# Values estimated by a neural network (not simulated directly)

Hf3ZrNb2Ga2 (space group Pm) by ML-r2SCAN, quasi-harmonic to first order -> αV/3 at room temperature (r2SCAN) 8.1 ×10⁻⁶ K⁻¹
Co2Sc2O7 (space group Fd-3m) by ML-DFT-r2SCAN -> mean linear CTE at room temperature 8.5 ×10⁻⁶ K⁻¹
BaMgLa2O2F6 (space group P4mm, #99) by ML-r2SCAN, quasi-harmonic to first order -> αV/3 at room temperature (r2SCAN) 16.6 ×10⁻⁶ K⁻¹
Np3NbSn2I12 (space group P-31m, #162) by ML-r2SCAN+rVV10, quasi-harmonic to first order -> αV/3 at room temperature (r2SCAN) 20.1 ×10⁻⁶ K⁻¹
CaY2Zr4O12 (space group P-4m2) by ML-r2SCAN, quasi-harmonic to first order -> αV/3 at room temperature (r2SCAN) 10.0 ×10⁻⁶ K⁻¹
MgGaBO4 (space group I-4) by ML-r2SCAN, quasi-harmonic to first order -> αV/3 at room temperature (r2SCAN) 2.8 ×10⁻⁶ K⁻¹
Ba2SrW2O9 (space group R-3c) by ML-r2SCAN, quasi-harmonic to first order -> αV/3 at room temperature (r2SCAN) 16.0 ×10⁻⁶ K⁻¹
AgCoNi (space group Amm2) by ML-r2SCAN, quasi-harmonic to first order -> αV/3 at room temperature (r2SCAN) 15.3 ×10⁻⁶ K⁻¹
Al6V3Ga2Si2 (space group P4/mmm, #123) by ML-DFT-r2SCAN -> mean linear CTE at room temperature 10.8 ×10⁻⁶ K⁻¹
TlSb (thallium antimonide) (space group P63mc, #186) by ML-DFT-r2SCAN -> mean linear CTE at room temperature 6.9 ×10⁻⁶ K⁻¹
CuAlPS (space group R3m) by ML-r2SCAN+rVV10, quasi-harmonic to first order -> αV/3 at room temperature (r2SCAN) 5.8 ×10⁻⁶ K⁻¹
CeNbN3 (space group P21/m, #11) by ML-DFT-r2SCAN -> mean linear CTE at room temperature 6.6 ×10⁻⁶ K⁻¹
Mn2SnMo4N2O (space group P4/mmm, #123) by ML-r2SCAN, quasi-harmonic to first order -> αV/3 at room temperature (r2SCAN) 8.7 ×10⁻⁶ K⁻¹
Sr6GaN5 (space group P63/mcm, #193) by ML-DFT-r2SCAN -> mean linear CTE at room temperature 11.8 ×10⁻⁶ K⁻¹
Zr4Ge2O (space group I4/mmm, #139) by ML-DFT-r2SCAN -> mean linear CTE at room temperature 9.4 ×10⁻⁶ K⁻¹
BaSrB2AsPO10 (space group P-1, #2) by ML-DFT-r2SCAN -> mean linear CTE at room temperature 8.5 ×10⁻⁶ K⁻¹
DyAlTe2As2 (space group Pnma, #62) by ML-r2SCAN, quasi-harmonic to first order -> αV/3 at room temperature (r2SCAN) 11.7 ×10⁻⁶ K⁻¹
ZrTaB2 (space group Amm2, #38) by ML-DFT-r2SCAN -> mean linear CTE at room temperature 5.4 ×10⁻⁶ K⁻¹
BiAsTeSe2 (space group P-6c2, #188) by ML-DFT-r2SCAN -> mean linear CTE at room temperature 17.4 ×10⁻⁶ K⁻¹
ZnBi4Se9 (space group P2/c, #13) by ML-r2SCAN, quasi-harmonic to first order -> αV/3 at room temperature (r2SCAN) 14.4 ×10⁻⁶ K⁻¹
HfBeBC (space group P-3m1) by ML-r2SCAN, quasi-harmonic to first order -> αV/3 at room temperature (r2SCAN) 6.1 ×10⁻⁶ K⁻¹
Bi2TiO5 (space group Pnma, #62) by ML-DFT-r2SCAN -> mean linear CTE at room temperature 7.6 ×10⁻⁶ K⁻¹
BeZn7Te6S2 (space group P3m1, #156) by ML-r2SCAN+rVV10, quasi-harmonic to first order -> αV/3 at room temperature (r2SCAN) 8.0 ×10⁻⁶ K⁻¹
AgCoS2 (space group P213, #198) by ML-DFT-r2SCAN -> mean linear CTE at room temperature 9.1 ×10⁻⁶ K⁻¹